Output of a DFT surrogate (not first-principles results):

[ML-HSE] La4TlSiAs3 [Pmma]: predicted band gap = 0.00 eV
[ML-r²SCAN] melt-quenched amorphous Al2O3–Ta2O5–MgO (50 mol% Al2O3, 38.7 mol% Ta2O5, 11.3 mol% MgO) (remark: a learned potential made the glass): formation energy = -3.03 eV/atom
[ML-r2SCAN+rVV10] CaCuVTe3 [P21/m, #11] (remark: without LO-TO splitting): highest zone-center phonon frequency = 219 cm⁻¹
[ML-r2SCAN+rVV10 with HSE06 band edges] trigonal La2O3 (0001)/BaGeO3 (001) heterostructure: valence offset (film less substrate) = 1.22 eV
[ML-r2SCAN with HSE06 band edges] Y2ZnS4 [Pnma, #62], Y self-interstitial, growth conditions most conducive to defect formation (remark: further charges may be stable): formation energy with Fermi level in mid gap = 0.59 eV
[ML-r2SCAN with HSE06 band edges] C14H14O2 [P-1], As on C's site, in the growth that favours it most (remark: further charges may be stable): formation energy with Fermi level in mid gap = 2.26 eV
[ML-r²SCAN] Ho2TiHgGeO8 [C2/c, #15]: formation energy = -2.81 eV per atom
[ML-r2SCANh] FeTi7Si16O48 [P2, #3]: formation energy = -3.05 eV per atom
[ML-r²SCAN] MnReBRh7 [Cmcm, #63], (111) slab: work function = 4.71 eV
[ML-r²SCAN] LuFeSi [Pnma, #62], Si/Fe site exchange, charge: 0: energy to exchange two nearby atoms = 1.91 eV
[ML-r2SCAN+rVV10] La4Pd2ThTe8 [Pm, #6], (001) slab: ionization potential = 5.00 eV
[ML-r2SCAN+rVV10] A15 W (111)/CaMg2Sb2 (0001) (remark: this method failed a lab check): work of separation = 2.68 J/m²
[ML-r2SCAN+rVV10] KMgZnCl5 [C2/c, #15]: bulk modulus = 25.9 GPa
[ML-HSE06 with spin–orbit coupling] Al0.0625Ga0.9375As0.75P0.25/InGaAs (25% In) heterojunction grown on In0.65Ga0.35As(001) (remark: this method failed a lab check): hole barrier from the first layer into the second = 0.01 eV
[ML-r²SCAN] 6H-SiC (0001) contacted by NiAs: interface energy = 1.51 J/m²
[ML-r²SCAN] ordered Ba0.875Ca0.125 [P-6m2, #187]: formation energy = 0.02 eV per atom
[ML-r²SCAN] PdIrZrS4 [Imma]: plasma frequency = 1.98 eV
[an ML model of a dielectric-dependent hybrid with spin–orbit coupling] Ca0.5Pb0.5Zr0.75Sn0.25O3/LaScO3 heterojunction grown on LSAT(001) (remark: this method failed a lab check): hole barrier from the first layer into the second = 1.06 eV
[ML-HSE06 with spin–orbit coupling] GaAs0.25Sb0.75/AlAs0.5Sb0.5 on In0.2Ga0.8As(001) (remark: this method failed a lab check): hole barrier from the first layer into the second = 0.74 eV
[ML-HSE06 with spin–orbit coupling] GeSn (6.25% Sn)/SiGe (75% Ge) heterojunction grown on Si0.5Ge0.5(001) (remark: this method failed a lab check): electron barrier from the first layer into the second = -0.02 eV
[ML-r²SCAN] Sc3BiB16HC4 [P-1, #2]: predicted band gap = 0.00 eV
[ML-r²SCAN] TiTa2O6 [P-1], (001) surface: surface energy = 1.18 J/m²
[ML-HSE] CsGaPo2 [I4/mcm, #140], (110) slab, from the bulk band edges: ionization potential = 3.10 eV
[ML-HSE06 with spin–orbit coupling] In0.875Ga0.125P/In0.4375Al0.5625As on InP(001) (remark: this method failed a lab check): electron barrier from the first layer into the second = 0.29 eV
[ML-HSE] KBa3RuO6 [C2/c, #15]: electronic permittivity = 4.17
[ML-HSE] FrSb(PO4)2 [P-3, #147]: predicted band gap = 5.09 eV
[ML-r²SCAN] AgMg3InO5 [P321, #150]: bulk modulus = 147 GPa
[an ML model of the study of adsorption in HSE06 (starting from r2SCAN's structures)] CeIr3Si2 [Imma], (001) surface: adsorption energy of H by HSE06 = -0.78 eV
[ML-r²SCAN] melt-quenched amorphous ZnO–SnO2–Ga2O3–SiO2 (42.9 mol% ZnO, 30.5 mol% SnO2, 13 mol% Ga2O3, 13.6 mol% SiO2) (remark: a learned potential made the glass): static dielectric constant = 12.1
[ML-r2SCAN+rVV10 with HSE06 band edges] orthorhombic lithium indium diselenide, Li-on-In antisite defect, growth conditions most conducive to defect formation (remark: further charges may be stable): formation energy with Fermi level in mid gap = 1.29 eV
[ML-r²SCAN] SrZnF4 [P21/c]: bulk modulus = 70 GPa
[ML-HSE] Sr2Ca2Mn3TiO12 [C2/c, #15]: formation energy = -2.55 eV per atom